Within ML-r2SCAN, Pd₇Cu₂ [No. 162] is found to have an ωp of 5.46 eV.

A mercury vacancy defect (VHg) in Sr₂HgP₂ [No. 139] was studied in ML-r2SCAN+rVV10 with HSE06 band edges (remark: further charges may be stable), where its acceptor level (0/−1) above Ev equals 0.60 eV.

GaAs0.75P0.25/AlAs on InP(001) was studied in ML-HSE06+SOC (remark: this method failed a lab check), where its valence band step from AlAs to GaAs₀.₇₅P₀.₂₅ equals 0.54 eV.

Within ML-r2SCAN, LaNiAsPtN [P4mm] is found to have a shear modulus of 65 GPa.